Properties predicted by machine learning for known or invented materials (not simulated directly)

Task: estimate the ML-r2SCAN result for RhAsO in Pca21.
Answer: mean phonon frequency 300 cm-1

Task: estimate the ML-r2SCAN result for rhombohedral cerium cadmium aluminum sulfide (Ce₃CdAlS₇) in R3m, rhombohedral.
Answer: mean phonon frequency 192 cm-1

Q: What does ML-r2SCAN+rVV10 give for trigonal Ag₃Zr₂CsSe₂S₄ in P3m1, trigonal?
A: The mean phonon frequency is 151 cm-1.

Q: What does ML-r2SCAN+rVV10 give for monoclinic WPtNb₃MnS₁₂ in C2/m, monoclinic?
A: The mean phonon frequency is 248 cm-1.

Q: What does ML-r2SCAN+U give for triclinic ZnLi₆Cl₄F₄ in P1, triclinic?
A: The mean phonon frequency is 259 cm-1.

Task: estimate the ML-r2SCAN+U+rVV10 result for Cd2MoF8 in P1.
Answer: mean phonon frequency 262 cm-1

Q: What does ML-r2SCAN+U give for orthorhombic scandium molybdenum sulfide (ScMoS₄) in Pbcn, orthorhombic?
A: The mean phonon frequency is 232 cm-1.

Task: estimate the ML-r2SCAN+rVV10 result for Sb2S3 in C2/m.
Answer: mean phonon frequency 171 cm-1

Task: estimate the ML-r2SCAN result for K2Pd(MoO4)2 in P-1.
Answer: mean phonon frequency 346 cm-1

Q: What does ML-r2SCAN give for monoclinic Ca₂Cu₂P₂Pu₂O₁₃ in C2/c, monoclinic?
A: The mean phonon frequency is 396 cm-1.

Q: What does ML-r2SCAN+U give for monoclinic strontium vanadium tantalum phosphide (Sr₂VTaP₆) in P2₁/c, monoclinic?
A: The mean phonon frequency is 220 cm-1.

Q: What does ML-r2SCAN give for triclinic TiSrSeO₆ in P1̄, triclinic?
A: The mean phonon frequency is 394 cm-1.

Task: estimate the ML-r2SCAN result for cubic vanadium palladium antimonide (VPdSb) in F4̄3m, cubic.
Answer: mean phonon frequency 153 cm-1

Task: estimate the ML-r2SCAN+rVV10 result for Bi3SbTe2S in P4mm.
Answer: mean phonon frequency 92 cm-1

Q: What does ML-r2SCAN give for rhombohedral strontium iridium niobium oxide (Sr₄Ir₃NbO₁₂) in R3̄m, rhombohedral?
A: The mean phonon frequency is 322 cm-1.

Q: What does ML-r2SCAN+rVV10 give for Na2HgSe3 in P3?
A: The mean phonon frequency is 116 cm-1.